fcc Au(110)/orthorhombic TiSi(001) interface by ML-r2SCAN+rVV10 (remark: this method failed a lab check) => ideal work of separation 2.86 J/m^2